Surrogate-model predictions

orthorhombic CrSBr(001)/tetragonal TeO₂(101) junction by ML-estimated r2SCAN+rVV10 → separation work 0.2 J/m2
Im-3m Fe(110) on Fm-3m ThSe(100) by ML-estimated r2SCAN+rVV10 → separation work 2.55 J/m2
hexagonal WN(0001)/β-MoTe₂(001) junction by ML-estimated r2SCAN+rVV10 → separation work 1.61 J/m2
tetragonal ZrSiS(001)/NaCl-type HoN(100) junction by ML-estimated r2SCAN+rVV10 (remark: this method failed a lab check: work of separation) → separation work 0.84 J/m2
wurtzite-stannite Cu₂HgSiS₄(110)/zircon-type TbAsO₄(110) junction by ML-estimated r2SCAN+rVV10 → separation work 0.52 J/m2
trigonal Sb₂Te(0001)/tetragonal WO₃(001) junction by ML-estimated r2SCAN+rVV10 (remark: this method failed a lab check: work of separation) → separation work 0.35 J/m2
monoclinic ZnSiO₃(100)/orthorhombic Sr₂Si(100) junction by ML-estimated r2SCAN+rVV10 → separation work 2.47 J/m2
orthorhombic Nb₂B₃(010)/orthorhombic WP₂(010) junction by ML-estimated r2SCAN+rVV10 → separation work 3.46 J/m2